# Neural-network predictions for real and hypothetical materials (not first-principles results)

Q: What does ML-hybrid DFT (HSE06) give for AgCaZnCoMn2O8 (P43)?
A: The predicted band gap is 1.9 eV.

Q: What does ML-hybrid DFT (HSE06) give for CaNiGe$_2$Si (I4mm)?
A: The predicted band gap is 0.0 eV.

Q: What does ML-hybrid DFT (HSE06) give for Gd$_4$Si$_2$O$_7$Te$_3$ (I4$_1$/amd)?
A: The predicted band gap is 2.3 eV.

Q: What does ML-GW (G0W0 from r²SCAN) give for C10H14 (P21/c)?
A: The predicted band gap is 6.8 eV.

Task: estimate the ML-hybrid DFT (HSE06) result for GeRhTiO6 (P312).
Answer: predicted band gap 1.1 eV

Task: estimate the ML-hybrid DFT (HSE06) result for RbAl$_2$Se$_3$ (Cmcm).
Answer: predicted band gap 3.3 eV

Task: estimate the ML-GW (G0W0 from r²SCAN) result for K$_2$SrMo$_2$O$_8$ (R$\bar{3}$m).
Answer: predicted band gap 7.1 eV

Task: estimate the ML-hybrid DFT (HSE06) result for In$_2$Cr$_2$F$_7$ (I$\bar{4}$3m).
Answer: predicted band gap 1.0 eV

Q: What does ML-hybrid DFT (HSE06) give for Sc$_7$Ni$_7$MoF$_{39}$ (P6$_3$)?
A: The predicted band gap is 2.9 eV.

Task: estimate the ML-GW (G0W0 from r²SCAN) result for BaSr$_2$Te$_3$O$_9$ (Pc).
Answer: predicted band gap 5.3 eV

Q: What does ML-hybrid DFT (HSE06) give for Ca$_2$MgNi$_3$As$_4$ (P$\bar{4}$m2)?
A: The predicted band gap is 0.0 eV.

Q: What does ML-hybrid DFT (HSE06) give for C$_{13}$H$_{15}$Cl$_2$NS$_3$Ru (P$\bar{1}$)?
A: The predicted band gap is 3.1 eV.

Task: estimate the ML-hybrid DFT (HSE06) result for Ca$_3$Ni$_6$Sb$_4$P$_2$ (P4/mmm).
Answer: predicted band gap 0.0 eV

Q: What does ML-hybrid DFT (HSE06) give for GeTe$_2$O$_8$ (P2/c)?
A: The predicted band gap is 2.9 eV.

Task: estimate the ML-GW (G0W0 from r²SCAN) result for Ga$_2$S$_3$ (gallium(III) sulfide) (C2/m).
Answer: predicted band gap 2.9 eV

Task: estimate the ML-hybrid DFT (HSE06) result for Sc6TiAsSeS3 (I-4m2).
Answer: predicted band gap 0.0 eV

Q: What does ML-GW (G0W0 from r²SCAN) give for Sr$_2$Ca(BO$_3$)$_2$ (C2/m)?
A: The predicted band gap is 7.2 eV.

Task: estimate the ML-hybrid DFT (HSE06) result for Pb$_{15}$TiO$_{32}$ (I4).
Answer: predicted band gap 0.9 eV

Q: What does ML-hybrid DFT (HSE06) give for NaTlUO$_5$ (C2/c)?
A: The predicted band gap is 3.4 eV.

Q: What does ML-hybrid DFT (HSE06) give for C7H7CuINTe2 (P21/c)?
A: The predicted band gap is 2.2 eV.

Q: What does ML-hybrid DFT (HSE06) give for ZnPt$_3$O$_7$ (R$\bar{3}$)?
A: The predicted band gap is 3.2 eV.

Q: What does ML-evGW0 give for Li$_8$MgZrSbO$_9$ (P$\bar{6}$)?
A: The predicted band gap is 2.9 eV.

Task: estimate the ML-hybrid DFT (HSE06) result for Au$_3$Si$_4$P$_4$H (R3m).
Answer: predicted band gap 1.4 eV

Q: What does ML-hybrid DFT (HSE06) give for Bi$_3$SbSe$_{36}$ (Pm)?
A: The predicted band gap is 1.4 eV.

Q: What does ML-hybrid DFT (HSE06) give for CoPO$_3$ (Pnma)?
A: The predicted band gap is 4.2 eV.

Task: estimate the ML-hybrid DFT (HSE06) result for ScMgSn (Pnma).
Answer: predicted band gap 0.0 eV

Task: estimate the ML-hybrid DFT (HSE06) result for Cs2CO3 (P63/mmc).
Answer: predicted band gap 4.9 eV

Q: What does ML-hybrid DFT (HSE06) give for Bi$_{17}$ScZr$_6$O$_{36}$ (P1)?
A: The predicted band gap is 0.9 eV.

Q: What does ML-hybrid DFT (HSE06) give for Lu$_2$Nb$_2$F$_{13}$ (C2)?
A: The predicted band gap is 1.6 eV.

Task: estimate the ML-hybrid DFT (HSE06) result for BaSr$_2$Al$_2$Sb$_4$ (P1).
Answer: predicted band gap 0.7 eV

Q: What does ML-hybrid DFT (HSE06) give for NiZn2F6 (P42/mnm)?
A: The predicted band gap is 5.9 eV.

Q: What does ML-hybrid DFT (HSE06) give for Li2GdYC4O12 (Cm)?
A: The predicted band gap is 6.6 eV.